Estimated by a model fitted to DFT

According to ML-r2SCAN, diffusion of interstitial ruthenium in 3C-silicon carbide (q = +4) has a migration barrier of 3.37 eV.